# Neural-network predictions for possibly hypothetical materials

ML-r²SCAN run on Ti₃B₂ in P4/mbm, (110) surface plane finished: work function φ = 3.3 eV